Machine-learning estimates, not calculations

Pm-3m VIr3 (111) on top of Fd-3m HfW2 (111)
functional: surrogate r²SCAN+rVV10
work of separation: 6 J/m2

P-6m2 TaN (11-20) on top of I41/amd TiO2 (101)
functional: surrogate r²SCAN+rVV10
remark: this method failed a lab check: work of separation
work of separation: 2.8 J/m2

Fm-3m YB12(110) on Fm-3m Ca(100)
functional: surrogate r²SCAN+rVV10
work of separation: 2.6 J/m2

Fm-3m Cu (110) on top of Pm-3m YZn (111)
functional: surrogate r²SCAN+rVV10
work of separation: 3.1 J/m2

Cmcm SrSn (111) on top of Fd-3m LaRh2 (110)
functional: surrogate r²SCAN+rVV10
work of separation: 2.1 J/m2

P21/m Nb2Se3(10-1) on P6222 TaGe2(10-10)
functional: surrogate r²SCAN+rVV10
work of separation: 1.4 J/m2

P4/mcc TaTe4 (100) on top of P-62m Pt2Ge (10-11)
functional: surrogate r²SCAN+rVV10
work of separation: 1.4 J/m2

Pm-3m Cu3Au (110) on top of P42/mnm MgH2 (110)
functional: surrogate r²SCAN+rVV10
remark: this method failed a lab check: work of separation
work of separation: 1.4 J/m2

P-3m1 Ag2F (10-10) on top of P63/mmc InGaO3 (10-12)
functional: surrogate r²SCAN+rVV10
remark: this method failed a lab check: work of separation
work of separation: 1.2 J/m2

P6/mmm TaB2 (0001) on top of P-1 Ca2V2O7 (100)
functional: surrogate r²SCAN+rVV10
remark: this method failed a lab check: work of separation
work of separation: 2.4 J/m2

P-31c Ti3O (10-10) on top of P63/mmc Ta2AlC (0001)
functional: surrogate r²SCAN+rVV10
work of separation: 4.3 J/m2

P63/mmc Re (10-10) on top of P4/nmm LaOCl (001)
functional: surrogate r²SCAN+rVV10
remark: this method failed a lab check: work of separation
work of separation: 0.5 J/m2